{"compound": "SbTeSe2", "space_group": "P1", "method": "ML-hybrid DFT (HSE06)", "high-frequency relative permittivity": 11.6}
{"compound": "Mo1 O4 Sn1", "space_group": "I41md, tetragonal", "method": "ML-r2SCAN+U and HSE06", "high-frequency relative permittivity": 6.06}
{"compound": "Ba1 Ga4 O8 Sr1", "space_group": "Fdd2, orthorhombic", "method": "ML-hybrid DFT (HSE06)", "high-frequency relative permittivity": 3.09}
{"compound": "Y2Cd2O5", "space_group": "Pnma", "method": "ML-hybrid DFT (HSE06)", "high-frequency relative permittivity": 3.87}
{"compound": "I1 O2 V1", "space_group": "P4mm, tetragonal", "method": "ML-DFT (r2SCAN)", "high-frequency dielectric constant ε_∞ (r2SCAN)": 7.33}
{"compound": "Nb12SeI12Br16O3", "space_group": "P-1", "method": "ML-DFT (r2SCAN)", "high-frequency dielectric constant ε_∞ (r2SCAN)": 6.17}
{"compound": "As1 Cd1 In1 Te1", "space_group": "P-1, triclinic", "method": "ML-HSEsol", "high-frequency relative permittivity": 9.4}
{"compound": "CaCo3(CO3)4", "space_group": "P1", "method": "ML-hybrid DFT (HSE06)", "high-frequency relative permittivity": 2.99}
{"compound": "Fe1 O12 S3 Sn1", "space_group": "R3c, rhombohedral", "method": "ML-hybrid DFT (HSE06)", "high-frequency relative permittivity": 2.68}
{"compound": "Ba7 Er6 K3 Na5 O20", "space_group": "Pnma, orthorhombic", "method": "ML-DFT (r2SCAN)", "high-frequency relative permittivity": 3.51}
{"compound": "La1 N2 O1 Sb1", "space_group": "Fmmm, orthorhombic", "method": "ML-hybrid DFT (HSE06)", "high-frequency relative permittivity": 6.75}
{"compound": "As1 Cs1 Eu1 S3", "space_group": "P21/c, monoclinic", "method": "ML-hybrid DFT (HSE06)", "high-frequency relative permittivity": 4.48}
{"compound": "MnSbO4", "space_group": "Cmmm", "method": "ML-hybrid DFT (HSE06)", "high-frequency relative permittivity": 4.44}
{"compound": "Ga2 Hg3 O6", "space_group": "P1, triclinic", "method": "ML-DFT (r2SCAN)", "high-frequency dielectric constant ε_∞ (r2SCAN)": 4.65}
{"compound": "F5 La1 Mn1", "space_group": "C2/c, monoclinic", "method": "ML-r2SCAN+U and HSE06", "high-frequency relative permittivity": 2.16}
{"compound": "PTO (PbTiO3)", "space_group": "Pbam, orthorhombic", "method": "ML-DFT (r2SCAN)", "high-frequency relative permittivity": 6.77}
{"compound": "Ir1 Mo1 O4", "space_group": "I41md, tetragonal", "method": "ML-DFT (r2SCAN)", "high-frequency relative permittivity": 14.8}
{"compound": "Au1 Ce1 Cs1 Te3", "space_group": "Cmcm, orthorhombic", "method": "ML-r2SCAN and r2SCAN+rVV10", "high-frequency relative permittivity": 9.3}
{"compound": "Cr4 Fe1 Ni4 S12 Ti1", "space_group": "P-1, triclinic", "method": "ML-DFT (r2SCAN)", "high-frequency dielectric constant ε_∞ (r2SCAN)": 15.2}
{"compound": "Bi1 Br1 Hg2 Se4 Zn1", "space_group": "P63mc, hexagonal", "method": "ML-hybrid DFT (HSE06)", "high-frequency relative permittivity": 7.59}
{"compound": "Gd2 H3 N1", "space_group": "I-42d, tetragonal", "method": "ML-DFT (r2SCAN)", "high-frequency relative permittivity": 6.71}
{"compound": "Au1 Cs6 I3 Se1", "space_group": "Cmmm, orthorhombic", "method": "ML-DFT (r2SCAN)", "high-frequency dielectric constant ε_∞ (r2SCAN)": 3.19}
{"compound": "B2 La1 O6 Sc1", "space_group": "I-43m, cubic", "method": "ML-hybrid DFT (HSE06)", "high-frequency relative permittivity": 3.29}
{"compound": "Ca3CuNi4(SO4)8", "space_group": "P-1", "method": "ML-r2SCAN+U and HSE06", "high-frequency relative permittivity": 2.76}
{"compound": "B3 Cs1 S5", "space_group": "P212121, orthorhombic", "method": "ML-hybrid DFT (HSE06)", "high-frequency relative permittivity": 3.70}
{"compound": "Au1 La1 S3 Sr1", "space_group": "Cmcm, orthorhombic", "method": "ML-r2SCAN and r2SCAN+rVV10", "high-frequency relative permittivity": 6.37}
{"compound": "Hf1 Mg3 O5", "space_group": "Pmn21, orthorhombic", "method": "ML-DFT (r2SCAN)", "high-frequency dielectric constant ε_∞ (r2SCAN)": 3.49}
{"compound": "Cr3 Dy2 O12", "space_group": "Pbcn, orthorhombic", "method": "ML-hybrid DFT (HSE06)", "high-frequency relative permittivity": 3.03}
{"compound": "Ag2 O3 Sr2", "space_group": "P-1, triclinic", "method": "ML-DFT (r2SCAN)", "high-frequency relative permittivity": 4.62}
{"compound": "Ge1 Ir1 Li2 O6", "space_group": "Pnn2, orthorhombic", "method": "ML-DFT (r2SCAN)", "high-frequency dielectric constant ε_∞ (r2SCAN)": 8.2}
{"compound": "lithium indium oxide (LiInO2)", "space_group": "Fd-3m, cubic", "method": "ML-DFT (r2SCAN)", "high-frequency dielectric constant ε_∞ (r2SCAN)": 3.77}
{"compound": "Fr1 Hf1 K1 O3", "space_group": "Cmcm, orthorhombic", "method": "ML-hybrid DFT (HSE06)", "high-frequency relative permittivity": 3.11}